Surrogate-model predictions for real and hypothetical materials:

Task: estimate the ML-r2SCAN+rVV10 result for non-crystalline Si–B–O–N (25.7 at.% Si, 10.5 at.% B, 56.7 at.% O and 7 at.% N) (remark: a learned potential made the glass).
Answer: avg. bond length 1.57 Å

Task: estimate the ML-r2SCAN+SOC result for FrAg4I5 (francium silver iodide) (#71).
Answer: VB spin-splitting coefficient α 0.000 eV Å

Q: What does ML-DFT (r2SCAN) give for LiTiIrSi (lithium titanium iridium silicide) (#216)?
A: The me* (DOS) is 2.2 m0.

Q: What does ML-DFT (r2SCAN) give for the Pt-Mo-In compound Pt2MoIn (#123)?
A: The real part of the dielectric function at 633 nm is 1.